Machine-learning estimates, not calculations

InTaO4(010) (P2/c)/BAs(110) (F-43m) | ML-estimated r2SCAN+rVV10 | W_sep 1.55 J/m^2
Zr2Ni(211) (I4/mcm)/Pd3Te2(010) (Cmcm) | ML-estimated r2SCAN+rVV10 | W_sep 3.33 J/m^2
P4/mbm Mo3B2(100) on P63/mmc NiSb(10-11) | ML-estimated r2SCAN+rVV10 | W_sep 3.66 J/m^2
Cmcm HfGe2(010) on Fd-3m Ti2C(100) | ML-estimated r2SCAN+rVV10 | W_sep 2.84 J/m^2
Cu3Al(100) (Pmmn)/FeNi3(110) (Pm-3m) | ML-estimated r2SCAN+rVV10 | W_sep 3.51 J/m^2
Zr(10-11) (P6_3/mmc)/TiTe2(0001) (P-3m1) | ML-estimated r2SCAN+rVV10 | W_sep 2.02 J/m^2
I4/mmm Gd2BiO2(101) on R-3c IrF3(01-12) | ML-estimated r2SCAN+rVV10 (remark: this method failed a lab check: work of separation) | W_sep 2.72 J/m^2
BaPd(010) (Cmcm)/AuI(001) (P4_2/ncm) | ML-estimated r2SCAN+rVV10 (remark: this method failed a lab check: work of separation) | W_sep 1.26 J/m^2
Fm-3m Pb(100) on I41/a SrMoO4(001) | ML-estimated r2SCAN+rVV10 (remark: this method failed a lab check: work of separation) | W_sep 0.36 J/m^2
FeB(001) (Pnma)/PtGe2(101) (Pnnm) | ML-estimated r2SCAN+rVV10 | W_sep 2.61 J/m^2
Pnma Sb2Se3(100) on Pnma LaScO3(100) | ML-estimated r2SCAN+rVV10 | W_sep 0.59 J/m^2
HfC(100) (Fm-3m)/YSi2(10-11) (P6/mmm) | ML-estimated r2SCAN+rVV10 | W_sep 1.59 J/m^2